ML-r2SCAN with HSE06 band edges predicts that a Ni2In3/AlGaAs2(110) Schottky junction (remark: this method failed a lab check) has an n-type Schottky barrier height of 0.99 eV.

ML-r2SCAN with HSE06 band edges predicts that NbAu2 on InGaP2(001) (remark: this method failed a lab check) has an n-type Schottky barrier height of 0.85 eV.

ML-r2SCAN with HSE06 band edges gives a FeB4/Si(001) Schottky junction, with interfacial Ti (remark: this method failed a lab check) an n-type Schottky barrier height of 0.40 eV.

ML-r2SCAN with HSE06 band edges predicts that a NbAl3/AlGaAs2(001) Schottky junction (remark: this method failed a lab check) has an n-type Schottky barrier height of 0.70 eV.